Approximate values from a learned model for possibly hypothetical materials (not calculations)

Within ML-r2SCAN+rVV10 with HSE06 band edges, a C2 Ni$_{5}$Ge$_{3}$(100)/I-42d ZnSiAs$_{2}$(101) stack (remark: this method failed a lab check) is found to have an n-SBH of 1.20 eV.